Surrogate-model predictions for known or invented materials:

formula  space group  method  electron-phonon resistivity at 300 K [uOhm cm]
orthorhombic As3 P1 Ti4 V4  Pnma  ML-r²SCAN  65
rhombohedral La-Rh compound La3Rh4  R-3  ML-r²SCAN  132
orthorhombic tantalum titanium carbide Ta3TiC4  Cmmm  ML-r²SCAN  18.0
Fe6ZnAl  Amm2  ML-r²SCAN  17.3